ML estimates for known or invented materials (not simulated directly)

## tetragonal Ti₂Ni₂AlSb (I4̄2d, no. 122), Ti-site vacancy
ML-r2SCAN with HSE06 band edges results
remark: further charges may be stable
(-1/0) CTL above the VBM: 0.4 eV

## CaTe2O5 (P21/c), F on O's site
ML-r2SCAN with HSE06 band edges results
remark: further charges may be stable
(-1/0) CTL above the VBM: 3.2 eV